Estimates, from a fitted model

ML-estimated thermal conductivity λ [W/(m K)]:
Cs3GaAs3F21: 1.3
Na1.0944Li0.0456Mg1.83Al4.74Si1.23O12: 3.2
yttrium aluminum nitride Y0.11Al0.89N: 5.9
Mg2Si0.3Ge0.7: 3.9
Li2PrFeW2O10: 2.4
VSi2HO6 (space group No. 2): 5.6
potassium thulium molybdenum oxide KTmMo2O8: 2.7
Sr6Cd4GeP8: 1.3
CuHgSBr2: 0.55
scandium cobalt germanide Sc5Co19Ge12: 13
LuP2Pd4: 10
Ga5Se12Sm3: 1.0
Tl3AsTe3: 0.37